Surrogate-model predictions

[ML-predicted HSE06] GaP (gallium(III) phosphide), S_{P}–W_{Ga} pair: association energy (S_{P}⁺ + W_{Ga}⁻ -> (S_{P}–W_{Ga})⁰, > 0 is attractive) = 0.93 eV
[estimated HSE06] orthorhombic HfO₂ (hafnium dioxide) (Pca2₁), Lu_{Hf}–W_{Hf} pair: association energy (Lu_{Hf}⁻ + W_{Hf}⁰ -> (Lu_{Hf}–W_{Hf})⁻, > 0 is attractive) = 0.06 eV
[ML-estimated HSE06] Si (silicon), Te_{Si}–Cuᵢ pair (remark: shallow levels aren't counted): triple donor level (3+/2+) above Ev = 0.15 eV
[estimated HSE06] hexagonal lanthanum(III) oxide, Li_{La}–Y_{La} pair: association energy (Li_{La}⁰ + Y_{La}⁰ -> (Li_{La}–Y_{La})⁰, > 0 is attractive) = 0.36 eV
[estimated HSE06] sinoite (disilicon dinitride oxide), Sn_{Si}–Va_{O} pair (remark: shallow levels aren't counted): acceptor ionization energy (0/-) = 4.81 eV
[ML-predicted HSE06] α-quartz SiO2 (P3221), B on Si's site next to a vacancy of Si (remark: shallow levels aren't counted): acceptor ionization energy (0/-) = 2.63 eV
[ML-HSE06] tetragonal strontium titanium oxide (I4/mcm), Cu_{Ti}–Hᵢ pair (remark: shallow levels aren't counted): double acceptor level (-/2-) above Ev = 1.81 eV
[ML-estimated HSE06] wurtzite beryllia, Zr_{Be}–Zr_{Be} pair: association energy (neutral defects, > 0 is attractive) = 2.07 eV
[ML-HSE06] tetragonal HfSiO₄ (hafnium orthosilicate) (I4₁/amd), Be_{Hf}–Beᵢ pair: association energy (Be_{Hf}⁰ + Beᵢ²⁺ -> (Be_{Hf}–Beᵢ)²⁺, > 0 is attractive) = 1.66 eV
[estimated HSE06] monoclinic gallia, S_{O}–Crᵢ pair: association energy (S_{O}⁰ + Crᵢ³⁺ -> (S_{O}–Crᵢ)³⁺, > 0 is attractive) = -0.01 eV
[estimated HSE06] alpha-aluminium oxide (R3̄c), Cu_{Al}–Fe_{Al} pair (remark: shallow levels aren't counted): donor level (+/0) above Ev = 1.07 eV
[ML-HSE06] anatase TiO2 (I41/amd), B on Ti's site next to Zn on Ti's site: association energy (B_{Ti}⁻ + Zn_{Ti}⁰ -> (B_{Ti}–Zn_{Ti})⁻, > 0 is attractive) = 0.77 eV
[ML-estimated HSE06] wurtzite GaN (P63mc), Cl on N's site next to Lu on Ga's site: association energy (EF at midgap, > 0 is attractive) = 0.1 eV
[surrogate HSE06] 2H-tungsten diselenide, Ca_{W}–Mnᵢ pair (remark: shallow levels aren't counted): donor level (+/0) above Ev = 0.28 eV
[ML-HSE06] bixbyite indium sesquioxide, Se_{O}–Si_{In} pair: association energy (Se_{O}⁴⁺ + Si_{In}⁺ -> (Se_{O}–Si_{In})⁵⁺, > 0 is attractive) = 0.36 eV
[ML-HSE06] tungstenite (tungsten disulphide) (P6₃/mmc), F_{S}–Va_{W} pair: association energy (F_{S}⁰ + Va_{W}⁻ -> (F_{S}–Va_{W})⁻, > 0 is attractive) = 2.43 eV
[estimated HSE06] C (Fd-3m), interstitial C next to interstitial vanadium (V, which isn't a vacancy): association energy (neutral defects, > 0 is attractive) = 5.61 eV
[surrogate HSE06] 4H-silicon carbide, As_{C}–Mnᵢ pair (remark: shallow levels aren't counted): triple donor level (3+/2+) above Ev = 0.52 eV
[ML-estimated HSE06] 2H-molybdenum(IV) sulfide (P6₃/mmc), C_{Mo}–K_{Mo} pair (remark: shallow levels aren't counted): double acceptor level (-/2-) above Ev = 0.87 eV
[ML-estimated HSE06] fluorite CeO2, Ge incorporated on the Ce sublattice paired with a Ni interstitial: association energy (Ge_{Ce}⁰ + Niᵢ²⁺ -> (Ge_{Ce}–Niᵢ)²⁺, > 0 is attractive) = 0.96 eV
[ML-HSE06] InP (indium(III) phosphide), La_{In}–Va_{P} pair (remark: shallow levels aren't counted): transition level (+/-) below Ec = 0.27 eV
[estimated HSE06] C-type yttrium(III) oxide, complex of S on the O site and interstitial vanadium: association energy (S_{O}⁰ + vanadiumᵢ⁰ -> (S_{O}–vanadiumᵢ)⁰, > 0 is attractive) = 0.44 eV
[estimated HSE06] rutile GeO2 (P42/mnm), Al on Ge's site next to W on Ge's site: association energy (Al_{Ge}⁻ + W_{Ge}²⁺ -> (Al_{Ge}–W_{Ge})⁺, > 0 is attractive) = 0.94 eV
[estimated r2SCAN] rock-salt zirconium mononitride, diffusion of the Sb_{N}-Va_{N} complex: migration barrier = 4.06 eV
[ML-estimated HSE06] monoclinic ordered Hf₀.₅Zr₀.₅O₂ (Pc), Na_{Hf}–Hᵢ pair, ordered alloy phase: association energy (Na_{Hf}³⁻ + Hᵢ⁻ -> (Na_{Hf}–Hᵢ)⁴⁻, > 0 is attractive) = 0.11 eV
[ML-predicted HSE06] wurtzite AlN (P63mc), interstitial Be next to interstitial K (remark: shallow levels aren't counted): transition level (+/-) above Ev = 5.37 eV
[estimated HSE06] GaSb (gallium antimonide), F_{Sb}–W_{Ga} pair: association energy (F_{Sb}⁰ + W_{Ga}⁺ -> (F_{Sb}–W_{Ga})⁺, > 0 is attractive) = 0.77 eV
[surrogate HSE06] CuAu-type In₀.₅Ga₀.₅As, Cl_{As}–Niᵢ pair, ordered alloy phase: association energy (Cl_{As}²⁺ + Niᵢ⁰ -> (Cl_{As}–Niᵢ)²⁺, > 0 is attractive) = 0.16 eV
[ML-estimated HSE06] zinc-blende boron arsenide, diffusion of interstitial Ti, q = +3: migration barrier = 2.65 eV
[ML-estimated HSE06] monoclinic InGaZnO₄ (IGZO) (P2/m), Mn_{Zn}–Va_{Zn} pair, ordered alloy phase (remark: shallow levels aren't counted): triple donor level (3+/2+) above Ev = 0.18 eV
[ML-estimated HSE06] h-boron nitride, Si_{B}–Ti_{B} pair: association energy (neutral defects, > 0 is attractive) = 1 eV
[ML-predicted HSE06] β-silicon nitride, Ag_{Si}–Zn_{Si} pair: association energy (Ag_{Si}³⁻ + Zn_{Si}²⁻ -> (Ag_{Si}–Zn_{Si})⁵⁻, > 0 is attractive) = -2.3 eV